| Compound | Symmetry | Method | Reflectivity at the dip [%] |
|---|---|---|---|
| Ta3O4 | Cmcm | ML-r²SCAN | 31 |
| Rh₂RuSi | Fm3̄m | ML-r²SCAN | 57 |
| Ba₄Ge₂₃ | Pm3̄n | ML-r²SCAN | 39 |
| OPd₉Zr₂ | Pc | ML-r²SCAN | 51 |
| Ba₅Sm | P6/mmm | ML-r²SCAN | 52 |
| Ba₂GaMgSr₆ | Fm3̄m | ML-r²SCAN | 44 |
| Al₂CaGa₂Sr | P3̄m1 | ML-r²SCAN | 37 |
| FeMnPdV | P4mm | ML-r²SCAN | 51 |